# Machine-learning estimates for real and hypothetical materials (not calculations)

Na3MgHP2O8 (C2/m), (100) surface by ML-r2SCAN -> IP 6.0 eV
triclinic CdCsSe2S (#2), (001) slab by ML-r2SCAN+rVV10 -> IP 3.9 eV
tetragonal PbMgTeO6 (#102), (110) slab by ML-r2SCAN+U -> IP 7.6 eV
orthorhombic CuLuO3 (#62), (010) slab by ML-r2SCAN+U -> IP 6.4 eV
monoclinic P2O5 (#11), (001) slab by ML-r2SCAN+rVV10 -> IP 9.8 eV
monoclinic HfSe2S (#11), (001) slab by ML-r2SCAN+rVV10 -> IP 5.8 eV
triclinic MnCoP2O7 (#1), (010) slab by ML-r2SCAN+U -> IP 6.3 eV
trigonal ZnN2Cl2 (#164), (0001) slab by ML-r2SCAN+rVV10 -> IP 7.9 eV
tetragonal SnCdCu2S4 (#111), (110) slab by ML-r2SCAN -> IP 5.3 eV
CeZr3Se8 (P-1), (11-2) surface by ML-r2SCAN -> IP 5.8 eV
YHf2O4Sb (Cmcm), (110) surface by ML-r2SCAN -> IP 3.8 eV
monoclinic Ga2Te3 (#9), (010) slab by ML-r2SCAN+rVV10 -> IP 5.1 eV
orthorhombic GaAl3AsP3 (#38), (001) slab by ML-r2SCAN+rVV10 -> IP 5.6 eV
HgCd2SeS2 (Cmc21), (100) surface by ML-r2SCAN+rVV10 -> IP 6.0 eV
tetragonal PtK2Br4 (#123), (111) slab by ML-r2SCAN+rVV10 -> IP 5.8 eV
triclinic Zn3As2SeS8 (#1), (100) slab by ML-r2SCAN -> IP 6.0 eV
orthorhombic TaHfTbN4 (#62), (010) slab by ML-r2SCAN (remark: 4f levels left out) -> IP 4.1 eV
orthorhombic Al2Na9KO8 (#62), (010) slab by ML-r2SCAN -> IP 2.9 eV
Fr5PaO5 (C2/m), (310) surface by ML-r2SCAN -> IP 2.2 eV
Li6W3Cl13 (Fm-3m), (111) surface by ML-r2SCAN -> IP 5.6 eV
orthorhombic NdAsTe (#62), (111) slab by ML-r2SCAN+rVV10 (remark: 4f levels left out) -> IP 4.4 eV
tetragonal Cu2MgO4 (#88), (001) slab by ML-r2SCAN -> IP 6.5 eV
rhombohedral Be4GeC3 (#166), (10-14) slab by ML-r2SCAN -> IP 3.9 eV
monoclinic AgYSe2 (#14), (102) slab by ML-r2SCAN -> IP 5.3 eV
triclinic C8H8O2 (#2), (001) slab by ML-r2SCAN+rVV10 -> IP 5.3 eV
triclinic Re3TlS4Cl2 (#2), (10-1) slab by ML-r2SCAN+rVV10 -> IP 5.6 eV
rhombohedral CuPF7 (#160), (11-20) slab by ML-r2SCAN+rVV10 -> IP 9.1 eV
hexagonal Cd8KCsP6 (#185), (11-20) slab by ML-r2SCAN+rVV10 -> IP 4.0 eV
orthorhombic SnMgAsP (#33), (100) slab by ML-r2SCAN -> IP 5.4 eV
trigonal GaZnPS (#156), (11-20) slab by ML-r2SCAN -> IP 5.8 eV
orthorhombic DySBr (#59), (001) slab by ML-r2SCAN+rVV10 (remark: 4f levels left out) -> IP 7.2 eV
monoclinic Cu2RbH3P2O8F2 (#12), (001) slab by ML-r2SCAN -> IP 5.9 eV